At the ML-r²SCAN level, a dilute Mn solute in iridium (No. 225) shows an impurity solution energy relative to its pure element of -0.92 eV.